# Approximate values from a learned model for known or invented materials (not simulated directly)

We ran ML-r2SCAN with HSE06's shift on glassy Si–Ta–O (20.5 at.% Si, 11 at.% Ta and 68.5 at.% O) (remark: a learned potential made the glass; this method failed a lab check) and found that its estimated Tauc-plot optical bandgap is 5.27 eV.
When glassy Nb–La–Al–O (19.9 at.% Nb, 6.4 at.% La, 5.8 at.% Al and 67.9 at.% O) is calculated with ML-r2SCAN with HSE06's shift (remark: a learned potential made the glass; this method failed a lab check), the estimated Tauc-plot optical bandgap is 4.39 eV.
We ran ML-r2SCAN with HSE06's shift on amorphous As24Sb15Se61 (remark: a learned potential made the glass; this method failed a lab check) and found that its estimated Tauc-plot optical bandgap is 1.47 eV.
When amorphous Si76Cr24 oxynitride with 31% N is calculated with ML-r2SCAN with HSE06's shift (remark: a learned potential made the glass; this method failed a lab check), the estimated Tauc-plot optical bandgap is 3.93 eV.
When glassy Lu–Ca–Si–O (20.3 at.% Lu, 16.9 at.% Ca, 5.1 at.% Si and 57.6 at.% O) is calculated with ML-r2SCAN with HSE06's shift (remark: a learned potential made the glass; this method failed a lab check), the estimated Tauc-plot optical bandgap is 5.03 eV.
When amorphous Si68Mg26B6 oxynitride with 50% N is calculated with ML-r2SCAN with HSE06's shift (remark: a learned potential made the glass; this method failed a lab check), the estimated Tauc-plot optical bandgap is 5.07 eV.
When glassy Nb–Si–Al–O (15.7 at.% Nb, 8.3 at.% Si, 8 at.% Al and 67.9 at.% O) is calculated with ML-r2SCAN with HSE06's shift (remark: a learned potential made the glass; this method failed a lab check), the estimated Tauc-plot optical bandgap is 4.44 eV.
We ran ML-r2SCAN with HSE06's shift on amorphous Si52Ta32Ba16 oxide (remark: a learned potential made the glass; this method failed a lab check) and found that its estimated Tauc-plot optical bandgap is 5.20 eV.
We ran ML-r2SCAN with HSE06's shift on glassy La–Hf–W–O (17.5 at.% La, 13.6 at.% Hf, 3.8 at.% W and 65 at.% O) (remark: a learned potential made the glass; this method failed a lab check) and found that its estimated Tauc-plot optical bandgap is 4.51 eV.
We ran ML-r2SCAN with HSE06's shift on glassy Nb–Al–Zr–O (16.61 at.% Nb, 15.95 at.% Al, 0.66 at.% Zr and 66.78 at.% O) (remark: a learned potential made the glass; this method failed a lab check) and found that its estimated Tauc-plot optical bandgap is 4.35 eV.
We ran ML-r2SCAN with HSE06's shift on glassy TaGaAgSe (atomic ratio Ta:Ga:Ag:Se = 80:9:7:4) (remark: a learned potential made the glass; this method failed a lab check) and found that its estimated Tauc-plot optical bandgap is 2.68 eV.
When amorphous Si19S81 is calculated with ML-r2SCAN with HSE06's shift (remark: a learned potential made the glass; this method failed a lab check), the estimated Tauc-plot optical bandgap is 2.74 eV.
When glassy Ti–Sr–B–O–N (27.06 at.% Ti, 9.27 at.% Sr, 0.74 at.% B, 59.78 at.% O and 3.15 at.% N) is calculated with ML-r2SCAN with HSE06's shift (remark: a learned potential made the glass; this method failed a lab check), the estimated Tauc-plot optical bandgap is 3.98 eV.
We ran ML-r2SCAN with HSE06's shift on amorphous Si94Co6 oxynitride with 80% N (remark: a learned potential made the glass; this method failed a lab check) and found that its estimated Tauc-plot optical bandgap is 4.03 eV.
We ran ML-r2SCAN with HSE06's shift on glassy NbSbSe (atomic ratio Nb:Sb:Se = 19:46:35) (remark: a learned potential made the glass; this method failed a lab check) and found that its estimated Tauc-plot optical bandgap is 0.95 eV.
When amorphous Si93Zr7 oxynitride with 62% N is calculated with ML-r2SCAN with HSE06's shift (remark: a learned potential made the glass; this method failed a lab check), the estimated Tauc-plot optical bandgap is 3.83 eV.
When glassy Hf–Lu–Zr–O (23.8 at.% Hf, 6.9 at.% Lu, 3.8 at.% Zr and 65.5 at.% O) is calculated with ML-r2SCAN with HSE06's shift (remark: a learned potential made the glass; this method failed a lab check), the estimated Tauc-plot optical bandgap is 5.40 eV.
We ran ML-r2SCAN with HSE06's shift on amorphous Si74Mg26 oxide (remark: a learned potential made the glass; this method failed a lab check) and found that its estimated Tauc-plot optical bandgap is 6.43 eV.
When glassy BaAsSe (atomic ratio Ba:As:Se = 14:12:74) is calculated with ML-r2SCAN with HSE06's shift (remark: a learned potential made the glass; this method failed a lab check), the estimated Tauc-plot optical bandgap is 1.64 eV.
When glassy Al–La–O–N (34.9 at.% Al, 9.3 at.% La, 34.6 at.% O and 21.2 at.% N) is calculated with ML-r2SCAN with HSE06's shift (remark: a learned potential made the glass; this method failed a lab check), the estimated Tauc-plot optical bandgap is 4.34 eV.
We ran ML-r2SCAN with HSE06's shift on glassy InSiS (atomic ratio In:Si:S = 23:16:61) (remark: a learned potential made the glass; this method failed a lab check) and found that its estimated Tauc-plot optical bandgap is 2.12 eV.
We ran ML-r2SCAN with HSE06's shift on amorphous Si68Y12Fe10Al10 oxynitride with 56% N (remark: a learned potential made the glass; this method failed a lab check) and found that its estimated Tauc-plot optical bandgap is 4.08 eV.
We ran ML-r2SCAN with HSE06's shift on amorphous Mg84B16 oxide (remark: a learned potential made the glass; this method failed a lab check) and found that its estimated Tauc-plot optical bandgap is 4.68 eV.
When glassy Al–Ca–La–O (28.5 at.% Al, 6.6 at.% Ca, 6.2 at.% La and 58.7 at.% O) is calculated with ML-r2SCAN with HSE06's shift (remark: a learned potential made the glass; this method failed a lab check), the estimated Tauc-plot optical bandgap is 6.02 eV.